1. amorphous Ta57Ge23Ga20 oxide: ML-r2SCAN+rVV10 (remark: a learned potential made the glass) density 6.31 g cm⁻³
2. N3P21Rb8Zn32 [#12], 300 K: ML-r2SCAN lattice thermal conductivity without isotope scattering 1.31 W/mK
3. amorphous Si6Te94: ML-r2SCAN with HSE06's shift (remark: a learned potential made the glass; this method failed a lab check) estimated optical band gap (Tauc) 0.54 eV
4. bilayer MgI2O8: ML-r2SCAN+rVV10 (remark: this method failed a lab check) work of separation W_sep 0.504 J/m2
5. C2HfSc3 [#166]: ML-r2SCAN G 56 GPa
6. amorphous Sr37Ta36Si27 oxide: ML-r2SCAN (remark: a learned potential made the glass) E_form -3.12 eV per atom
7. GaP(100) with a Pt3Si overlayer: ML-r2SCAN interfacial energy 0.39 J/m2
8. Au4Ge4Pd3 [#12]: ML-r2SCAN ω_p 4.54 eV
9. CoY/a-Al2O3: ML-r2SCAN (remark: a learned potential made the glass; this method failed a lab check) effective metal work function 3.29 eV
10. O-terminated diamond(100) with an Er5Si3 overlayer: ML-r2SCAN interfacial energy -5.34 J/m2
11. Ir2Ru [#71]: ML-r2SCAN K_0 363 GPa
12. AlBCs2S4 [#82]: ML-r2SCAN m_h* 2.17 m₀